Machine-learning estimates, not calculations

ML-predicted HSE06 run on 4H-carborundum, germanium-for-carbon substitution paired with an oxygen-for-carbon substitution (remark: shallow levels aren't counted) finished: (2+/0) level relative to the valence band maximum = 1.91 eV
surrogate HSE06 run on o-hafnium(IV) oxide (Pca21), lutetium-for-hafnium substitution paired with a vacant hafnium site finished: pair binding energy for Fermi level at the host's own trapped hole's level (> 0 is attractive) = 0.69 eV
estimated HSE06 run on α-aluminum(III) oxide (R-3c), carbon-for-oxygen substitution paired with a phosphorus-for-aluminum substitution (remark: shallow levels aren't counted) finished: (4+/2+) level's depth below the conduction band minimum = 5.98 eV
ML-estimated HSE06 run on monoclinic gallium sesquioxide, boron-for-gallium substitution paired with a titanium-for-gallium substitution finished: pair binding energy for B_Ga^× + Ti_Ga^• → (B_Ga–Ti_Ga)^• (> 0 is attractive) = 0.15 eV
ML-r2SCAN run on aluminium nitride (AlN), interstitial bismuth (Bi_i) diffusion, 1+ charge state finished: migration barrier = 1.2 eV
ML-predicted HSE06 run on alpha-quartz SiO2 (P3221), Se on O's site next to interstitial H finished: pair binding energy for neutral defects (> 0 is attractive) = 0.26 eV
surrogate HSE06 run on gallium mononitride (GaN), niobium-for-gallium substitution paired with interstitial gallium (remark: shallow levels aren't counted) finished: (5+/3+) level's depth below the conduction band minimum = 2.45 eV
ML-predicted HSE06 run on monoclinic ZrO2 (P21/c), Ta on Zr's site next to interstitial Na (remark: shallow levels aren't counted) finished: (+/0) level relative to the valence band maximum = 4.93 eV